| formula | symmetry | system | functional | remark | result |
|---|---|---|---|---|---|
| rhombohedral Al2 Ba1 O6 Ti1 | R-3 | - | ML-r²SCAN | - | effective mass of electrons 5.1 m0 |
| rhombohedral Au4 Ca1 In2 Zn1 | R-3m | - | ML-r²SCAN | - | estimated energy gap 0.00 eV |
| orthorhombic Bi14 Sc14 Sn7 W1 Zr5 | Pmm2 | (011) surface plane | ML-r²SCAN | - | vacuum work function 4.00 eV |
| Os (0001)/B2O3 (01−11) | - | - | ML-r2SCAN+rVV10 with HSE06 band edges | - | n-type barrier height 3.66 eV |
| tetragonal Co1 Cr3 Ge2 | P4mm | - | ML-r²SCAN | - | rigidity modulus 66 GPa |
| amorphous Ta2O5-In2O3 (molar ratio 92:8) | - | - | ML-r²SCAN | a learned potential made the glass | dielectric constant κ (static) 18.8 |
| monolayer SnS2/MoSi2 (110) interface | - | - | ML-r2SCAN+rVV10 | - | ideal work of separation (unrelaxed) 2.64 J m-2 |
| C7F9N2O4P | P-1 | - | ML-r2SCAN+rVV10 | - | estimated energy gap 2.72 eV |
| monoclinic Cs1 Se1 Sn1 | Pm | - | ML-G0W0 with spin-orbit coupling | - | estimated energy gap 1.39 eV |
| In2AsP (001)/RhIn interface | - | - | ML-r²SCAN | - | specific interface energy γ_i 0.75 J m-2 |
| Cs2NaInSb3P9 | Ibam | - | ML-r2SCAN+rVV10 | - | average lattice thermal conductivity κ_L at 300 K without isotope scattering (Boltzmann transport equation, r2SCAN) 0.85 W/mK |
| Cu65Fe19Mo16 glass | - | - | ML-r²SCAN | a learned potential made the glass; the modulus is about 15% above a fully relaxed glass's | E 108 GPa |